Neither calculated nor measured, every value below is a machine-learned model's estimate of what the named method would find. Some random noise has been added.

Based on ML-r2SCAN+rVV10, the impurity-modified work of separation for the CuAu(101)/YB6(111) (calcium hexaboride structure) interface after the addition of an amount of B equivalent to 1/2 ML (remark: this method has passed no lab check, and failed one on pairs that react) is estimated at 2.33 J/m2.
Modelling the Al_Mo substitutional defect as a nearest neighbour of one Na atom adsorbed on the sheet in monolayer MoSe2 with ML-HSE06, one finds that the pair binding energy (neutral charge states, negative if unbound) is 2.0 eV.
In this work, the segregation energy (minimum dopant energy over interface sites minus its energy within the semiconductor) for Sc3CoC4 on SiGe(001) with a single Ga atom replacing Si at the interface (remark: an idealized interface) at the ML-r2SCAN level is about -1.1 eV.
With the ML-HSE06 functional, the pairwise binding energy for the nearest-neighbour configuration of Bi on the O sublattice and Ni occupying one Ga site in β-Ga2O3 (remark: all defects neutral) works out to about 1.3 eV.
Note on the Ru(0001)/rock salt-type SrO(110) stack with an amount of Mn equivalent to 0.28 ML between the layers (remark: this method failed a lab check: a work of adhesion's change between two substrates): relaxed film-substrate work of separation with ML-r2SCAN+rVV10 is about 2.8 J/m2.
Note that the ML-r2SCAN interfacial segregation energy (energy at the preferred interface site, taking the semiconductor interior as zero) for the Be-on-Si substitution at the interface of Au3Cu on Si(001) (remark: an idealized interface) is -1.9 eV.
The value we adopt for the ML-HSE06 neutral-interstitial binding energy of a complex of one vacancy and one Ga on adjoining lattice sites in Si with an interstitial Li atom attached is 1.4 eV.
Density functional theory with ML-HSE06 puts the defect binding energy (pair and separate parts all uncharged, positive means bound) for AlN with H substituting for N sitting right next to Br on the N sublattice at 2.1 eV.
We report the ML-r2SCAN energy of segregation (dopant at the optimal interface site minus dopant in the semiconductor) for an interstitial Cl atom at the interface that Si(111) forms with TiAl (remark: an idealized interface) as -2.7 eV.
The overall cluster binding energy (all species neutral, positive when more stable than the fully separated parts) obtained with ML-HSE06 for the vacancy-dopant cluster B2P2V in Si is 4.83 eV.
ML-HSE06 predicts the defect binding energy (pair and separate parts all uncharged, positive means bound) for a single O vacancy with Re on the Zn sublattice as its nearest neighbour in wurtzite ZnO to be 1.1 eV.
[ML-HSE06] The pair dissociation energy (energy needed to split the neutral pair into isolated neutral defects) for Al at an interstitial site next to one Co atom in place of a host Ge atom in SiGe, ordered as zinc blende (the real alloy is random) is 2.8 eV.
If ML-HSE06 is used for a defect pair in SiGe, ordered as zinc blende (the real alloy is random) with an interstitial Pt atom next to substitutional Ta on the Ge site, the resulting neutral-pair binding energy is 2.5 eV.
Modelling the V_Ge defect directly beside Re on the Si sublattice in SiGe, ordered as zinc blende (the real alloy is random) with ML-HSE06, one finds that the pair stabilization energy (energy saved by combining two neutral defects into a neutral complex) is 2.34 eV.
This section concerns the Ag interstitial and one Pd atom in an interstitial position on neighbouring sites in bixbyite Y2O3, whose pair binding energy (neutral charge states, negative if unbound) in ML-HSE06 is 1.26 eV.
